These calculated values have been blurred a little, so none is exact.

With exchange and correlation described by approximate r2SCAN, the change in the band offsets of Al0.25Ga0.75N relative to GaN for In incorporated on Al or Ga sites at the Al0.25Ga0.75N/GaN(0001) heterojunction interface (at a coverage of 0.71 × 10¹⁴ atoms cm⁻²) is about 0.0 eV.
The binding energy of the complex (positive = bound) for neutral pair from neutral constituents obtained with approximate HSE06 for a pair made of an In-on-Ga substitution and a P-on-N substitution in gallium nitride is -0.18 eV.
Approximate r2SCAN | Ti in the Ni matrix (T = 900 K) | grain boundary segregation free energy | about -0.50 eV
The approximate r²SCAN+rVV10 with HSE06 band edges valence-band edge of the bottom layer above that of the top layer for a bilayer with ZnPS3 on top of PbI2 (remark: this method failed a lab check: barrier for holes) is about 0.20 eV.
Checked the approximate HSE06 E(impurity in Ge) − E(impurity in Si) for C substituting for Ge or Si at the Ge/Si(110) heterointerface (at a coverage of 1.59 × 10¹⁴ atoms cm⁻²) and got 0.3 eV.
The entry for a pair made of a Si-on-Al substitution and the N self-interstitial in aluminum nitride records the approximate r2SCAN (+1/0) thermodynamic transition level above the valence band edge as 0.6 eV.
If you need the 3D migration energy barrier E_m for Al hopping between interstitial positions in cubic boron arsenide (F-43m, cubic, zinc-blende, 3+ charge state), approximate HSE06 gives about 1.93 eV.
The interface segregation energy E_seg with respect to bulk Ge for substitutional C on the Ge site at the GaAs/Ge(001) interface (at a coverage of 0.78 × 10¹⁴ atoms cm⁻²), according to approximate r2SCAN, is about -0.33 eV.
Density functional theory with approximate HSE06 + spin-orbit coupling puts the conduction-band edge of the second layer above that of the first layer for Ge/Si0.5Ge0.5 on Ge(110) at about -0.21 eV.
Applied to the GaSb/In0.1875Al0.8125As0.4375Sb0.5625 interface on GaSb(001), approximate HSE06 + spin-orbit coupling gives the valence-band edge of the first layer above that of the second layer as 0.59 eV.
We report the approximate r2SCAN migration barrier height along [0 0 1] for Sn hopping between interstitial positions in hexagonal silicon nitride (P6_3/m, hexagonal, β-phase, 2+ charge state) as 0.21 eV.
If approximate r2SCAN is used for Sb migration by the interstitial mechanism in BeO (P63mc, wurtzite, charge -1), the resulting upper-bound migration barrier for 3D percolation is 1.26 eV.
